the KNb<sub>0.5</sub>Ta<sub>0.5</sub>O<sub>3</sub>–PbSnO<sub>3</sub> heterointerface, (001) orientation, at the in-plane lattice constant of K<sub>0.5</sub>Na<sub>0.5</sub>Ta<sub>0.25</sub>Nb<sub>0.75</sub>O<sub>3</sub> was studied in an ML model of a dielectric-dependent hybrid + spin-orbit coupling (remark: this method failed a lab check), where its barrier height for electrons going from the first layer to the second layer equals 0.42 eV.
the β-Ga<sub>1.75</sub>In<sub>0.25</sub>O<sub>3</sub>–β-Sc<sub>2</sub>O<sub>3</sub> heterointerface, (−201) orientation, at the in-plane lattice constant of β-Ga<sub>2</sub>O<sub>3</sub> was studied in an ML model of a dielectric-dependent hybrid + spin-orbit coupling (remark: this method failed a lab check), where its barrier height for electrons going from the first layer to the second layer equals 1.47 eV.
Within an ML model of a dielectric-dependent hybrid + spin-orbit coupling, Ba0.5Sr0.5ZrO3/Ba0.5Sr0.5Zr0.75Sn0.25O3 on Ba0.5Ca0.5Zr0.25Hf0.75O3(001) (remark: this method failed a lab check) is found to have a barrier height for electrons going from the first layer to the second layer of 0.41 eV.
KTa0.75Nb0.25O3/BaHf0.75Sn0.25O3 on BiScO3(001) was studied in an ML model of a dielectric-dependent hybrid + spin-orbit coupling (remark: this method failed a lab check), where its barrier height for electrons going from the first layer to the second layer equals 2.56 eV.